Properties predicted by machine learning

- amorphous Ge2Nb2O9/GaN gate stack: ML-r2SCAN with hybrid band edges (remark: a learned potential made the glass; this method failed a lab check) electron injection barrier 1.1 eV
- amorphous La2O3 on monolayer MoTe2: ML-r2SCAN with hybrid band edges (remark: a learned potential made the glass; this method failed a lab check) electron injection barrier 3.2 eV
- amorphous Si0.8Hf0.2O1.71N0.19/4H-SiC gate stack: ML-r2SCAN with hybrid band edges (remark: a learned potential made the glass; this method failed a lab check) electron injection barrier 2.4 eV
- amorphous YO0.91N0.39/monolayer WS2 gate stack: ML-r2SCAN with hybrid band edges (remark: a learned potential made the glass; this method failed a lab check) electron injection barrier 2.3 eV
- amorphous TaYO4 on Ge: ML-r2SCAN with hybrid band edges (remark: a learned potential made the glass; this method failed a lab check) electron injection barrier 2.3 eV
- amorphous Si0.8Hf0.2O1.22N0.52/GaN gate stack: ML-r2SCAN with hybrid band edges (remark: a learned potential made the glass; this method failed a lab check) electron injection barrier 2.9 eV
- amorphous B2Ti2O7/SiGe3 gate stack: ML-r2SCAN with hybrid band edges (remark: a learned potential made the glass; this method failed a lab check) electron injection barrier 1.3 eV
- amorphous Tm0.9Ca0.1O1.24N0.14/GaN gate stack: ML-r2SCAN with hybrid band edges (remark: a learned potential made the glass; this method failed a lab check; 4f levels left out) electron injection barrier 1.3 eV
- amorphous Zn0.7Hf0.3O1.3/GaN gate stack: ML-r2SCAN with hybrid band edges (remark: a learned potential made the glass; this method failed a lab check) electron injection barrier 0.3 eV
- amorphous BePbO3 on GaN: ML-r2SCAN with hybrid band edges (remark: a learned potential made the glass; this method failed a lab check) electron injection barrier 0.5 eV
- amorphous CaO/4H-SiC gate stack: ML-r2SCAN with hybrid band edges (remark: a learned potential made the glass; this method failed a lab check) electron injection barrier -0.6 eV
- amorphous Ba2Y2O5/InGaAs2 gate stack: ML-r2SCAN with hybrid band edges (remark: a learned potential made the glass; this method failed a lab check) electron injection barrier 2.2 eV